Mg2Ga2PN5 (No. 33) was studied in ML-DFT-r2SCAN (remark: without LO-TO splitting), where its highest Γ-point phonon frequency equals 937 cm^-1.
Within ML-r²SCAN+U, FeHf(SO4)3 (No. 9) (remark: without LO-TO splitting) is found to have a highest Γ-point phonon frequency of 1345 cm^-1.